tetragonal Mg₆GaBiPt₄ intermetallic in P4/mmm
functional: ML-DFT-r2SCAN
intrinsic resistivity at 300 K: 11 uOhm cm

Al in Fm-3m, dilute Ta solute
functional: ML-DFT-r2SCAN
solution energy E_sol (elemental solute reference): -0.7 eV

Y2Ag2Ge3 in Cmcm
functional: ML-DFT-PBEsol
modulus of rigidity (G): 50 GPa

orthorhombic barium strontium oxide BaSr₂O₃ in Immm, copper replacing strontium, growth conditions giving the lowest defect formation energy
functional: ML-r2SCAN with HSE06 band edges
remark: further charges may be stable
formation energy for EF in the middle of the band gap: 1.3 eV

trigonal NdMg₅Bi₄ intermetallic in P3̄m1, neutral bismuth monovacancy, Bi-rich conditions
functional: ML-DFT-r2SCAN
formation enthalpy: 2.3 eV

2L-La₂GeI₂ (SG 166)
functional: ML-r2SCAN+rVV10
remark: this method failed a lab check
ideal work of separation: 0.20 J/m2

ZrNi₃ (101̄0)/BaH₂ (100)
functional: ML-r2SCAN+rVV10 with HSE06 band edges
remark: this method failed a lab check
Ec − EF at the interface: 1.3 eV

MgMoS4 in C2/m, (001) surface, from the bulk band edges
functional: ML-r2SCAN+rVV10
valence band maximum below the vacuum level: 6.4 eV

rhombohedral CaLa₂Cu₉ intermetallic in R3̄m
functional: ML-DFT-r2SCAN
bare plasma frequency ωpl: 3.5 eV

monoclinic potassium thallium molybdenum oxide K₃Tl₂MoO₆ in C2/m
functional: ML-r2SCAN+U
electron band mass: 1.1 m_e

two-layer Cd₂Al₂Te₅
functional: ML-r2SCAN+rVV10
remark: this method failed a lab check
ideal work of separation: 0.25 J/m2

GaAs with an amorphous B₀.₈Ge₀.₂O₁.₆ overlayer
functional: ML-r2SCAN with hybrid band edges
remark: a learned potential made the glass; this method failed a lab check
conduction band discontinuity (barrier for electrons): 3.3 eV

Cu in Fm-3m, dilute Ti solute
functional: ML-DFT-r2SCAN
solution energy E_sol (elemental solute reference): 0.3 eV

PdAs₂ (111)/Sr₃Sn₂O₇ (100)
functional: ML-r2SCAN+rVV10 with HSE06 band edges
remark: this method failed a lab check
Ec − EF at the interface: 0.8 eV

rhombohedral titanium nickel oxide TiNiO₃ in R3̄
functional: ML-r2SCAN, quasi-harmonic to first order
mean linear thermal expansion coefficient at 300 K from r2SCAN: 7 ppm/K

PaSbO4 in C2/m, at 300 K
functional: ML-DFT-r2SCAN
isotopically pure lattice thermal conductivity: 4 W/m-K